Estimated by a model fitted to DFT

Task: estimate the ML-predicted HSE06 result for a Mn_i interstitial beside a C interstitial in α-Al2O3 (remark: shallow levels aren't counted).
Answer: transition level below conduction band (+1/0) 3.45 eV

Task: estimate the ML-HSE06 result for Nb in place of one Hf atom paired with W on the Hf site in monoclinic HfO2 (remark: shallow levels aren't counted).
Answer: +3/+2 thermodynamic level below the CBM 3.02 eV

Task: estimate the ML-estimated HSE06 result for one Sc atom in place of a host Si atom in the first coordination shell of an extra Cu atom between lattice sites in α-quartz SiO2 (remark: shallow levels aren't counted).
Answer: 0/-2 level below the conduction band minimum 1.09 eV

Task: estimate the ML-estimated HSE06 result for a single O atom replacing C in the first coordination shell of an interstitial Co atom in 4H-SiC (remark: shallow levels aren't counted).
Answer: +2/+1 thermodynamic level below the CBM 2.1 eV

Task: estimate the estimated HSE06 result for the Fe_Mo-Ga_Mo complex in bulk 2H-MoS2 (remark: shallow levels aren't counted).
Answer: energy of the -2/-3 transition below the conduction band bottom 0.25 eV

Task: estimate the ML-predicted HSE06 result for a complex of a Cl_O substitution and Ti at an Y site in cubic Y2O3 (Ia-3) (remark: shallow levels aren't counted).
Answer: 0/-1 thermodynamic level below the CBM 0.35 eV

Task: estimate the ML-predicted HSE06 result for substitutional Zr on the Zn site as a nearest neighbour of one N atom in place of a host S atom in cubic ZnS (remark: shallow levels aren't counted).
Answer: ε(+1/-1) measured down from the conduction band edge 0.58 eV

Q: What does ML-estimated HSE06 give for Ge substituting for In with one Cl atom in place of a host As atom as its nearest neighbour in CuAu-type InGaAs2 (an ordered alloy) (remark: shallow levels aren't counted)?
A: The CBM-referenced depth of ε(+3/+2) is 0.63 eV.